# Approximate values from a learned model for possibly hypothetical materials (not simulated directly)

Mn2NbV3O12 (P1) by ML-r2SCAN+U -> linear pressure coefficient of Eg -65 meV/GPa